Crystal  Functional  Remark  Conduction band offset (β-Al₀.₂₅Ga₁.₇₅O₃ relative to β-Al₀.₅In₀.₅GaO₃) [eV]
β-Al0.5In0.5GaO3/β-Al0.25Ga1.75O3 on β-Al0.75In0.5Ga0.75O3(010)  an ML model of a dielectric-dependent hybrid+SOC  this method failed a lab check  0.25